Machine-learning estimates, not calculations

ML-estimated r2SCAN+rVV10 run on TiTe2(0001) deposited on hexagonal Co(10-10) finished: work of separation = 1.26 J/m²
ML-estimated r2SCAN+rVV10 run on Pm-3n Nb3Au(100) on P21212 Pd7Se4(100) finished: work of separation = 4.09 J/m²
ML-estimated r2SCAN+rVV10 run on Cs(100) deposited on NbC(100) finished: work of separation = 0.56 J/m²
ML-estimated r2SCAN+rVV10 run on IrGe(001) deposited on K2PtS2(001) (remark: this method failed a lab check: work of separation) finished: work of separation = 0.51 J/m²
ML-estimated r2SCAN+rVV10 run on Pt3Sn(111) on LaInO3(100) (orthorhombic perovskite structure) (remark: this method failed a lab check: a work of adhesion's change between two substrates) finished: work of separation = 1.43 J/m²
ML-estimated r2SCAN+rVV10 run on Ru(0001) deposited on Cu3Sn(100) finished: work of separation = 4.09 J/m²
ML-estimated r2SCAN+rVV10 run on NiAl(110) deposited on Li3Sb(110) (remark: this method failed a lab check: work of separation) finished: work of separation = 1.43 J/m²
ML-estimated r2SCAN+rVV10 run on FeNi3(100) deposited on CuInS2(103) (remark: this method failed a lab check: work of separation) finished: work of separation = 2.68 J/m²
ML-estimated r2SCAN+rVV10 run on P63/mmc Ti2AlN(0001) on Pm-3m ScPt3(100) finished: work of separation = 5.83 J/m²
ML-estimated r2SCAN+rVV10 run on P63/mmc C(0001) on P21/c Co2Al9(001) finished: work of separation = 0.35 J/m²
ML-estimated r2SCAN+rVV10 run on Pm-3m CuAu3(110) on P6/mmm NbB2(0001) finished: work of separation = 3.85 J/m²
ML-estimated r2SCAN+rVV10 run on CsN3(100) deposited on Nd2O3(0001) finished: work of separation = 0.67 J/m²
ML-estimated r2SCAN+rVV10 run on B13C2(01-12) deposited on La4Ti3O12(10-14) (remark: this method failed a lab check: work of separation) finished: work of separation = 1.75 J/m²
ML-estimated r2SCAN+rVV10 run on Cu3Al(021) deposited on NaRhO2(0001) (remark: this method failed a lab check: work of separation) finished: work of separation = 0.91 J/m²
ML-estimated r2SCAN+rVV10 run on Pnma NiSi(001) on Fd-3m LuRh2(100) finished: work of separation = 4.3 J/m²
ML-estimated r2SCAN+rVV10 run on BaNb4O6(001) deposited on TmOI(001) (remark: this method failed a lab check: work of separation) finished: work of separation = 0.59 J/m²
ML-estimated r2SCAN+rVV10 run on Fddd TiGe2(010) on P63/mmc Li3P(10-10) (remark: this method failed a lab check: work of separation) finished: work of separation = 0.87 J/m²
ML-estimated r2SCAN+rVV10 run on RbBr(100) deposited on cubic GeTe(100) finished: work of separation = 0.18 J/m²
ML-estimated r2SCAN+rVV10 run on CoAl(110)–CoSi(110) (FeSi type) interface (remark: this method has passed no lab check, and failed one on pairs that react) finished: work of separation = 3.24 J/m²
ML-estimated r2SCAN+rVV10 run on Pnnm NiSb2(010) on Fd-3m YPt2(100) finished: work of separation = 2.36 J/m²
ML-estimated r2SCAN+rVV10 run on NbB(001) deposited on B6O(10-11) (remark: this method failed a lab check: work of separation) finished: work of separation = 3.54 J/m²
ML-estimated r2SCAN+rVV10 run on Ni3B(010) deposited on Zr(10-11) finished: work of separation = 5.1 J/m²
ML-estimated r2SCAN+rVV10 run on Pd(100) deposited on Re(10-10) finished: work of separation = 5.11 J/m²
ML-estimated r2SCAN+rVV10 run on Ni3Sn4(001) deposited on LaGa2(10-12) finished: work of separation = 1.95 J/m²
ML-estimated r2SCAN+rVV10 run on LaAsTe(100) deposited on hexagonal CdSe(10-10) finished: work of separation = 0.79 J/m²
ML-estimated r2SCAN+rVV10 run on I4/mmm Hf3Te2(001) on Ibam Ti6Ge5(010) finished: work of separation = 0.81 J/m²
ML-estimated r2SCAN+rVV10 run on YGa2(10-11) deposited on Y2Si2O7(110) (remark: this method failed a lab check: work of separation) finished: work of separation = 1.32 J/m²
ML-estimated r2SCAN+rVV10 run on CuAl2(110) deposited on TiIr3(111) finished: work of separation = 4.79 J/m²
ML-estimated r2SCAN+rVV10 run on AcOBr(001) deposited on BaSnO3(100) finished: work of separation = 0.45 J/m²
ML-estimated r2SCAN+rVV10 run on WSi2(110) deposited on Co2MnGa(110) finished: work of separation = 4.19 J/m²
ML-estimated r2SCAN+rVV10 run on Ru2Si(001) deposited on CuAlSe2(110) (remark: this method failed a lab check: work of separation) finished: work of separation = 2.05 J/m²
ML-estimated r2SCAN+rVV10 run on Si(111) deposited on SbI3(0001) finished: work of separation = 0.99 J/m²